ML-r2SCAN gives amorphous SiO2/HfO2 with an oxide layer of 75% Sc and 25% Rb (remark: a learned potential made the glass; this method failed a lab check; the HfO2 is largely crystalline) a threshold shift of -0.677 V. ML-r2SCAN+rVV10 predicts that the I-42m Cu2CdGeTe4(001)/P-4m2 Si3Ge(110) [diamond structure (100)] interface (remark: this method failed a lab check) has a work of separation of 1.21 J/m². ML-r2SCAN gives IrMgZn4 (P6/mmm) a formation energy of -0.23 eV/atom. ML-r2SCAN predicts that As2GeKMg (P-1) has a bulk modulus of 25.9 GPa. ML-r2SCAN gives Sr3InGaO6 (R3m) an electronic permittivity by r2SCAN of 3.69. ML-r2SCAN+U gives CrKMo2O8 (P-3m1) a bulk modulus of 42.9 GPa. ML-r2SCAN+rVV10 predicts that As2BeMgRb2 (P-4m2) has a hole mass of 0.74 m_e. ML-r2SCAN gives Y3GaO6 (Cmc21) (remark: without LO-TO splitting) a highest zone-center phonon of 673 cm-1. ML-r2SCAN predicts that SiO2/HfO2 (amorphous, oxide dipole layer with Ac/Dy = 75/25) (remark: a learned potential made the glass; this method failed a lab check; the HfO2 is largely crystalline) has a threshold shift of -0.550 V. ML-r2SCAN gives GaGeHMg (P3m1) an electronic permittivity of 14.8. ML-r2SCAN predicts that a GeNi4P3Y2(112) slab (P-4m2) has a surface energy of 1.23 J/m2. ML-r2SCAN with HSE06 band edges gives TiNi/InAlAs2(001) (remark: this method failed a lab check) an electron barrier of 0.44 eV. ML-r2SCAN+rVV10 predicts that a CoMgPt(021) slab (Pnma) has a surface energy of 1.73 J/m2. ML-r2SCAN+rVV10 predicts that double-layer LaPSe4 (remark: this method failed a lab check) has a work of separation of 0.251 J/m². ML-r2SCAN+rVV10 gives amorphous In45Al22Si20Hf13 oxide (remark: a learned potential made the glass) a density of 5.63 g/cm³. ML-r2SCAN on a learned potential's paths gives Cl interstitial migration in ClGa2In (P6_3/mmc) (path: the easiest) a migration barrier of 0.47 eV.